Estimated by a model fitted to DFT

1. Ti₂InN(0001) (P6₃/mmc) covered by Pt₂B(101̄0) (P6₃/mmc): surrogate r2SCAN+rVV10 work of separation per unit area 5.48 J/m²
2. Pd(001)/Ta-terminated tungsten carbide-structured TaN(101̄1) interface: surrogate r2SCAN+rVV10 (remark: this method has passed no lab check, and failed one on pairs that react) interface separation energy 5.15 J/m²
3. SrCl₂(110) (Fm3̄m) covered by PbTiO₃(100) (P4mm): surrogate r2SCAN+rVV10 work of separation per unit area 0.88 J/m²
4. Fm-3m ZrB12(100) on P63/mcm Hf5Si3(10-10): surrogate r2SCAN+rVV10 work of separation per unit area 4.5 J/m²
5. TiSe₂(0001) (P3̄m1) covered by NbRu(101) (P4/mmm): surrogate r2SCAN+rVV10 work of separation per unit area 2.08 J/m²
6. NiB(110) (Cmcm) covered by Cu(110) (Fm3̄m): surrogate r2SCAN+rVV10 work of separation per unit area 3.13 J/m²
7. ZnF₂(101) (P4₂/mnm) covered by ScPO₄(110) (I4₁/amd): surrogate r2SCAN+rVV10 work of separation per unit area 1.21 J/m²
8. Hf₃Si₂(111) (P4/mbm) covered by YP(100) (Fm3̄m): surrogate r2SCAN+rVV10 work of separation per unit area 1.78 J/m²
9. P-6m2 WC(10-10) on Fd-3m LaNi2(100): surrogate r2SCAN+rVV10 work of separation per unit area 3.9 J/m²
10. Pm-3m LaPd3(110) on Im-3m Fe(100): surrogate r2SCAN+rVV10 work of separation per unit area 2.92 J/m²
11. PtSb(101̄1) (P6₃/mmc) covered by V₃B₄(110) (Immm): surrogate r2SCAN+rVV10 work of separation per unit area 3.26 J/m²
12. I4/mcm Ta2B(211) on Fm-3m HoS(100): surrogate r2SCAN+rVV10 work of separation per unit area 2.17 J/m²
13. WC(101̄0) (P6̄m2) covered by Pt₂Si₃(101̄0) (P6₃/mmc): surrogate r2SCAN+rVV10 work of separation per unit area 2.91 J/m²
14. Sr(101̄1) (P6₃/mmc) covered by YSi(001) (Cmcm): surrogate r2SCAN+rVV10 work of separation per unit area 1.26 J/m²
15. Ir(111)/CaWO₄(112) interface: surrogate r2SCAN+rVV10 (remark: this method failed a lab check: a work of adhesion's change between two substrates) interface separation energy 0.81 J/m²
16. AgGaS₂(103) (I4̄2d) covered by AlAs(110) (F4̄3m): surrogate r2SCAN+rVV10 work of separation per unit area 0.9 J/m²
17. Ge₂ON₂(110) (Cmc2₁) covered by TaN(101̄1) (P6̄m2): surrogate r2SCAN+rVV10 (remark: this method failed a lab check: work of separation) work of separation per unit area 3.16 J/m²
18. NbRu(101) (P4/mmm) covered by Ni₂In₃(101̄0) (P3̄m1): surrogate r2SCAN+rVV10 work of separation per unit area 3.5 J/m²
19. Li₂O(111) (Fm3̄m) covered by Si(111) (Fd3̄m): surrogate r2SCAN+rVV10 work of separation per unit area 1.14 J/m²
20. P63/mcm Hf5Ge3(10-10) on Pm-3n V3Si(110): surrogate r2SCAN+rVV10 work of separation per unit area 4.27 J/m²
21. LaMg(110) (Pm3̄m) covered by ScSi(010) (Cmcm): surrogate r2SCAN+rVV10 work of separation per unit area 1.64 J/m²
22. R-3m RbSmO2(0001) on Cmcm CsCuO(010): surrogate r2SCAN+rVV10 work of separation per unit area 0.47 J/m²
23. P4/mmm CuAu(101) on P63/mmc CuS(0001): surrogate r2SCAN+rVV10 work of separation per unit area 1.58 J/m²
24. LuRh₂(100) (Fd3̄m) covered by Ag(110) (Fm3̄m): surrogate r2SCAN+rVV10 work of separation per unit area 2.81 J/m²
25. Ho(101̄0) (P6₃/mmc) covered by V(111) (Im3̄m): surrogate r2SCAN+rVV10 work of separation per unit area 3.31 J/m²
26. Fm-3m Ir(100) on Fm-3m DyH2(111): surrogate r2SCAN+rVV10 work of separation per unit area 3.86 J/m²
27. 4H SiC(112̄0) covered by CdP₂(010) (Pna2₁): surrogate r2SCAN+rVV10 work of separation per unit area 1.32 J/m²
28. Fddd TiSi2(010) on Pm-3m RuAl(110): surrogate r2SCAN+rVV10 work of separation per unit area 3.85 J/m²
29. ScNbO₄(111̄) (P2/c) covered by VNi₃(001) (I4/mmm): surrogate r2SCAN+rVV10 (remark: this method failed a lab check: work of separation) work of separation per unit area 2.26 J/m²
30. BaZrO₃(100) (Pm3̄m) covered by TbZn(111) (Pm3̄m): surrogate r2SCAN+rVV10 (remark: this method failed a lab check: work of separation) work of separation per unit area 1.96 J/m²
31. ZrSe₃(001) (P2₁/m) covered by ZrRh₃(100) (Pm3̄m): surrogate r2SCAN+rVV10 (remark: this method failed a lab check: work of separation) work of separation per unit area 2.15 J/m²
32. SrZnO₂(101) (Pnma) covered by ZrS₂(0001) (P3̄m1): surrogate r2SCAN+rVV10 work of separation per unit area 0.52 J/m²